## orthorhombic CsCuO(010) deposited on B1 HoN(100)
ML-r²SCAN+rVV10 results
remark: this method failed a lab check
work of separation: 0.4 J/m²

## monoclinic Sr14Nb5Co5O36 (Cm)
ML-DFT-LDA results
formation energy: -2.7 eV per atom

## triclinic Ag2S2O5 (P1), (110)-oriented surface
ML-r2SCAN meta-GGA results
ionization energy: 6.1 eV

## Al2VS4 (P-3m1)
ML-HSE06 hybrid DFT results
estimated band gap: 2.0 eV

## cubic Ta8V5Sn3Mo2W2 (Fm-3m), (110)-oriented surface
ML-r2SCAN meta-GGA results
work function: 4.4 eV

## trigonal TmNaTe2 (P-3m1), (10-12)-oriented surface
ML-r²SCAN+rVV10 results
surface energy: 0.5 J/m²

## Zn(0001)/CaTiO3(100) stack
ML-r²SCAN+rVV10 results
remark: this method failed a lab check
work of separation: 0.6 J/m²

## monoclinic CuNb2O6 (P21/c)
ML-r2SCAN meta-GGA results
hole mass: 12 m_e

## monoclinic Hf2GeSiO8 (C2/m), hydrogen interstitial
an ML model of the study of a defect (r²SCAN, against HSE06's band edges) results
remark: further charges may be stable
defect's formation energy in mid-gap, under the growth that favours it: 1.0 eV

## Si5As6 (P-3m1), (0001) surface
ML-RPBE results
adsorption energy of S by RPBE: 1.2 eV

## orthorhombic Li3NbO4 (Cmc21), at 300 K
ML-r2SCAN meta-GGA results
isotopically pure lattice thermal conductivity: 7 W/(m K)

## cubic TiRh2Co (Fm-3m), (110)-oriented surface
ML-r2SCAN meta-GGA results
adsorption energy of H by r2SCAN: -0.8 eV